A fitted model's guesses for known or invented materials:

ML-r²SCAN+rVV10 predicts that amorphous germanium-arsenic-selenium (28 at.% Ge, 37 at.% As and 35 at.% Se) (remark: a learned potential made the glass) has an energy of formation of -0.04 eV per atom.

ML-r²SCAN+rVV10 gives a (100)-oriented Pb<sub>2</sub>Te<sub>3</sub>Tl<sub>2</sub> surface in #12 an ionisation energy of 4.10 eV.

ML-r²SCAN+rVV10 gives a (001)-oriented Ca<sub>6</sub>F<sub>26</sub>Mg<sub>7</sub> surface in #71 an ionisation energy of 8.69 eV.

ML-hybrid DFT (HSE06) predicts that the (001) surface of SrCaSi in Pnma (from the bulk band edges) has an ionisation energy of 2.58 eV.

ML-DFT (r2SCAN) predicts that Mn at infinite dilution in alpha-elemental chromium has an enthalpy of dissolution of the solute from its elemental form of 0.26 eV.

ML-r²SCAN+rVV10 gives AuF<sub>2</sub>O<sub>6</sub>S<sub>2</sub> in #2 a bulk modulus K of 18.8 GPa.

ML-DFT (r2SCAN) predicts that largely disordered Cr3Zr on amorphous SiO2 (remark: a learned potential made the glass; this method failed a lab check) has an EWF of 3.58 eV.

ML-r²SCAN with HSE06 band edges gives Hf2Si on diamond(111) (remark: this method failed a lab check) an electron barrier height of 4.12 eV.